formula, space group, method, plasma energy ħω_p [eV]
monoclinic As8Eu4Ni9Pd3, No. 12, ML-DFT (r2SCAN), 2.34